crystal; functional; remark; predicted optical band gap E_g from the Tauc plot [eV]
amorphous Ba47Hf25Si20Al8 oxide; ML-r2SCAN with HSE06's shift; "a learned potential made the glass; this method failed a lab check"; 5.46
amorphous Ge10Sn37Te53; ML-r2SCAN with HSE06's shift; "a learned potential made the glass; this method failed a lab check"; 0.42
a-Ti14.7Bi10.5Te9.8O64.9; ML-r2SCAN with HSE06's shift; "a learned potential made the glass; this method failed a lab check"; 3.63
a-Si17.9La9.5P8.4Al2.3O37.2N24.8; ML-r2SCAN with HSE06's shift; "a learned potential made the glass; this method failed a lab check"; 4.80
lead-arsenic-antimony amorphous alloy (73 at.% Pb, 4 at.% As and 23 at.% Sb); ML-r2SCAN with HSE06's shift; "a learned potential made the glass; this method failed a lab check"; 0.89
a-Si20.7In19.1O40.3N19.9; ML-r2SCAN with HSE06's shift; "a learned potential made the glass; this method failed a lab check"; 3.09
a-Si22.2B8Ti4.5O65.3; ML-r2SCAN with HSE06's shift; "a learned potential made the glass; this method failed a lab check"; 5.12
amorphous Sc24Ge15Te61; ML-r2SCAN with HSE06's shift; "a learned potential made the glass; this method failed a lab check"; 1.02
a-Si30.9Ca8B3.4O23.1N34.6; ML-r2SCAN with HSE06's shift; "a learned potential made the glass; this method failed a lab check"; 4.91
amorphous Si65Zr19Mo16 oxide; ML-r2SCAN with HSE06's shift; "a learned potential made the glass; this method failed a lab check"; 4.51
a-Nb16.5Hf14.1O69.4; ML-r2SCAN with HSE06's shift; "a learned potential made the glass; this method failed a lab check"; 4.28
amorphous Hf55Sr23Si22 oxynitride with 32% N; ML-r2SCAN with HSE06's shift; "a learned potential made the glass; this method failed a lab check"; 3.91